Task: estimate the ML-RPBE result for ordered YGe0.5Si0.5 (013) (space group P21/m).
Answer: energy of nitrogen adsorption with the revised Perdew–Burke–Ernzerhof (RPBE) functional -0.71 eV

Task: estimate the ML-r²SCAN result for a dilute solid solution of antimony in fcc titanium.
Answer: E_sol relative to the pure solute element -1.52 eV

Q: What does ML-r²SCAN with hybrid band edges give for a-Nb0.9Ti0.1O2.45 in contact with InP (remark: a learned potential made the glass; this method failed a lab check)?
A: The conduction band lineup (Nb0.9Ti0.1O2.45 measured from InP) is 1.24 eV.

Task: estimate the ML-r²SCAN result for the (110) surface of Be3GaBP4 (space group P-43m).
Answer: specific surface energy 0.85 J/m2

Task: estimate the ML-r²SCAN+rVV10 result for the Zn (10-10)/ML GaS junction.
Answer: energy per unit area to separate the interface into unrelaxed slabs 0.31 J/m2

Q: What does ML-HSE06 give for amorphous Ta56Al44 oxynitride with 16% N (remark: a learned potential made the glass)?
A: The estimated band gap E_g including band-tail states is 3.84 eV.

Q: What does ML-r²SCAN+rVV10 give for ScPt2Zn2 (01-13) (space group P-3m1)?
A: The specific surface energy is 1.55 J/m2.

Q: What does ML-r²SCAN give for Sc5TiCo6 (space group Cmmm)?
A: The estimated E_g is 0.00 eV.

Task: estimate the ML-r²SCAN+rVV10 result for monolayer SnS2 on TaSe2.
Answer: energy per unit area to separate the interface into unrelaxed slabs 0.24 J/m2

Task: estimate the ML-r²SCAN+rVV10 result for melt-quenched amorphous B21.1Si20.3O31.7N27 (remark: a learned potential made the glass).
Answer: formation energy per atom -1.85 eV atom⁻¹

Q: What does ML-r²SCAN give for melt-quenched amorphous (Hf0.69Si0.21Zr0.1)O2 (remark: a learned potential made the glass)?
A: The static relative permittivity is 15.3.

Q: What does ML-r²SCAN with hybrid band edges give for a-Sc0.9Zr0.1O1.55 in contact with SiGe (remark: a learned potential made the glass; this method failed a lab check)?
A: The conduction band lineup (Sc0.9Zr0.1O1.55 measured from SiGe) is 1.97 eV.

Q: What does ML-r²SCAN+rVV10 give for Fm-3m SrTe(100) on F-43m TaRuSb(110) (remark: this method failed a lab check)?
A: The W_sep is 1.02 J/m2.

Task: estimate the ML-r²SCAN with HSE06 band edges result for a native oxygen interstitial in ordered W0.5Mo0.5O3 (space group Amm2) (growth conditions most conducive to defect formation) (remark: further charges may be stable).
Answer: defect formation energy at mid-gap 2.40 eV

Task: estimate the ML-r²SCAN+rVV10 with HSE06 band edges result for Sr2PdO3 (001) (Immm) covered by GaN (110) (F-43m).
Answer: valence band lineup (GaN measured from Sr2PdO3) -0.04 eV

Task: estimate the ML-r²SCAN result for K3AlSn2RuF14 (space group I4/m).
Answer: hole eff. mass 21.3 m0

Q: What does ML-HSE06 give for Ac4Nb3AsO16 (space group P21/c)?
A: The estimated E_g is 4.77 eV.

Task: estimate the ML-r²SCAN with HSE06 band edges result for a TiSb/Si (111) Schottky junction (remark: this method failed a lab check).
Answer: n-type SBH 0.29 eV

Q: What does ML-r²SCAN+rVV10 give for MoGe2 (001) (Pnma)/GdVO4 (110) (I41/amd) (remark: this method failed a lab check)?
A: The W_sep is 1.30 J/m2.

Task: estimate the ML-r²SCAN+rVV10 result for NaCl (100) (Fm-3m)/LiC (011) (Immm) (remark: this method failed a lab check).
Answer: W_sep 0.27 J/m2

Q: What does ML-r²SCAN+rVV10 give for Na2SeI4 (space group C2/m)?
A: The formation energy is -0.76 eV atom⁻¹.

Q: What does ML-r²SCAN give for a neutral ruthenium monovacancy in RaRuO3 (space group P63/mmc) (Ru-rich)?
A: The formation enthalpy is 1.20 eV.

Q: What does ML-r²SCAN and r²SCAN+rVV10 give for Bi2Sn2S5 (space group P-3m1)?
A: The electronic dielectric constant is 17.2.

Task: estimate the ML-r²SCAN+rVV10 with HSE06 band edges result for CuInSe2 (101) (I-42d) covered by Ca5P3O12F (10-11) (P63/m).
Answer: valence band lineup (Ca5P3O12F measured from CuInSe2) -3.06 eV